Estimated by a model fitted to DFT

film of CuAu(101) on Si3N4(0001) (α-silicon nitride structure) by ML-predicted r2SCAN+rVV10 (remark: this method failed its lab check) -> work of separation 1.17 J/m²
tetragonal TiAl3(001) on cubic Rh(110) by ML-predicted r2SCAN+rVV10 -> work of separation 5.2 J/m²
P63/mmc C(0001) on P6222 TaGe2(0001) by ML-predicted r2SCAN+rVV10 -> work of separation 0.71 J/m²
trigonal SnS2(0001) on orthorhombic SrCaGe(001) by ML-predicted r2SCAN+rVV10 -> work of separation 1.09 J/m²
film of Y(0001) on W-ended WC(0001) (tungsten carbide type) by ML-predicted r2SCAN+rVV10 (remark: this method has passed no lab check, and failed one on pairs that react) -> work of separation 3.22 J/m²
Pm-3m LaPb3(111) on P63/mmc Ti2InN(0001) by ML-predicted r2SCAN+rVV10 -> work of separation 2.77 J/m²
cubic PrMg(111) on cubic ZrO2(111) by ML-predicted r2SCAN+rVV10 (remark: this method failed a lab check: work of separation) -> work of separation 1.15 J/m²
P63/mmc MnAs(10-11) on C2/c LuNbO4(010) by ML-predicted r2SCAN+rVV10 (remark: this method failed a lab check: work of separation) -> work of separation 0.69 J/m²
tetragonal Sr2TiO4(110) on hexagonal CdBr2(0001) by ML-predicted r2SCAN+rVV10 -> work of separation 0.28 J/m²
cubic LaMg3(111) on hexagonal MoC(10-10) by ML-predicted r2SCAN+rVV10 -> work of separation 3.27 J/m²
cubic YB12(110) on cubic GaP(110) by ML-predicted r2SCAN+rVV10 (remark: this method failed a lab check: work of separation) -> work of separation 2.25 J/m²
tetragonal V3B2(201) on rhombohedral KLaS2(10-14) by ML-predicted r2SCAN+rVV10 (remark: this method failed a lab check: work of separation) -> work of separation 1.44 J/m²
cubic ZrB12(110) on rhombohedral MnTiO3(10-14) by ML-predicted r2SCAN+rVV10 (remark: this method failed a lab check: work of separation) -> work of separation 2.4 J/m²
R-3m MgCN2(11-20) on R-3c Ga2O3(01-12) by ML-predicted r2SCAN+rVV10 -> work of separation 1.14 J/m²
monoclinic PbTi3O7(001) on orthorhombic Ba2ZnAs2(110) by ML-predicted r2SCAN+rVV10 -> work of separation 0.94 J/m²
I-42d CuAlS2(101) on F-43m LiZnP(110) by ML-predicted r2SCAN+rVV10 -> work of separation 0.99 J/m²
hexagonal Ru(10-11) on cubic PrMg(111) by ML-predicted r2SCAN+rVV10 -> work of separation 3.69 J/m²
cubic HoTl(111) on tetragonal TiAl3(101) by ML-predicted r2SCAN+rVV10 -> work of separation 2.6 J/m²
hexagonal V2GaC(0001) on hexagonal Hf5Si3(0001) by ML-predicted r2SCAN+rVV10 -> work of separation 4.58 J/m²
hexagonal Ti2GaC(0001) on tetragonal Pt2Si(100) by ML-predicted r2SCAN+rVV10 -> work of separation 4.7 J/m²
cubic Ag(100) on orthorhombic SnWO4(010) by ML-predicted r2SCAN+rVV10 (remark: this method failed a lab check: work of separation) -> work of separation 0.68 J/m²
hexagonal Hf(10-10) on rhombohedral Sb2TeSe2(0001) by ML-predicted r2SCAN+rVV10 (remark: this method failed a lab check: work of separation) -> work of separation 2.41 J/m²
cubic AgBr(110) on tetragonal Cu2S(101) by ML-predicted r2SCAN+rVV10 -> work of separation 0.58 J/m²
trigonal Ni2In3(10-10) on cubic Mo(110) by ML-predicted r2SCAN+rVV10 -> work of separation 3.42 J/m²
film of Zr(0001) on ThO2(111) (fluorite type) by ML-predicted r2SCAN+rVV10 (remark: this method failed a lab check: a work of adhesion's change between two substrates) -> work of separation 1.66 J/m²
hexagonal TiB2(10-11) on tetragonal Ba2CaWO6(112) by ML-predicted r2SCAN+rVV10 (remark: this method failed a lab check: work of separation) -> work of separation 1.95 J/m²
tetragonal Pd4Se(001) on cubic Na2Te(110) by ML-predicted r2SCAN+rVV10 (remark: this method failed a lab check: work of separation) -> work of separation 1.28 J/m²
TaN(10-11) (P-62m) on cubic NdCd(110) by ML-predicted r2SCAN+rVV10 -> work of separation 2.65 J/m²
cubic VN(100) on orthorhombic WP2(111) by ML-predicted r2SCAN+rVV10 -> work of separation 1.79 J/m²
tetragonal TeO2(101) on monoclinic MgWO4(010) by ML-predicted r2SCAN+rVV10 -> work of separation 0.6 J/m²
tetragonal ZrS(001) on tetragonal PbTiO3(100) by ML-predicted r2SCAN+rVV10 (remark: this method failed a lab check: work of separation) -> work of separation 0.83 J/m²
cubic Sc3InN(110) on hexagonal NaO(10-10) by ML-predicted r2SCAN+rVV10 (remark: this method failed a lab check: work of separation) -> work of separation 5.12 J/m²